Surrogate-model predictions

When Fm-3m AgBr(100) on R-3m CuInO2(11-20) is calculated with estimated r²SCAN+rVV10, the work of separation is 0.8 J/m². When Cmcm Ta3N5(110) on Pnma CaMnO3(010) is calculated with estimated r²SCAN+rVV10, the work of separation is 2.14 J/m². When Pd (001) on a Zr-terminated ZrB₂ (0001) substrate is calculated with estimated r²SCAN+rVV10 (remark: this method has passed no lab check, and failed one on pairs that react), the work of separation is 5.73 J/m². When FeSe₂ (101) (Pnnm) with a CoGe (001) (C2/m) overlayer is calculated with estimated r²SCAN+rVV10 (remark: this method failed a lab check: work of separation), the work of separation is 2 J/m². When RbNdS₂ (101̄4) (R3̄m) with a GaSb (100) (F4̄3m) overlayer is calculated with estimated r²SCAN+rVV10, the work of separation is 0.6 J/m². When CsS (011) (Immm) with a Zr₃AlN (001) (Cmcm) overlayer is calculated with estimated r²SCAN+rVV10 (remark: this method failed a lab check: work of separation), the work of separation is 2.12 J/m². When Fm-3m Rb2PtCl6(100) on P-421m BaS3(001) is calculated with estimated r²SCAN+rVV10, the work of separation is 0.23 J/m². We ran estimated r²SCAN+rVV10 on Sn (100) (I4₁/amd) with a TiB₂ (0001) (P6/mmm) overlayer and found that its work of separation is 3.32 J/m².